ML-r2SCAN gives Sc4Ag3As (Imm2) an avg. Im ε_inter for λ from 800 to 2500 nm of 31.5. ML-r2SCAN gives Ga12GeLa2RhTi2 (C2/m) an avg. Im ε_inter for λ from 800 to 2500 nm of 47.4. ML-r2SCAN predicts that Sb6Ti2ZnZr8 (P21/c) has an avg. Im ε_inter for λ from 800 to 2500 nm of 34.4. ML-r2SCAN gives Rh4Sr3Zn2 (C2/m) an avg. Im ε_inter for λ from 800 to 2500 nm of 29.9.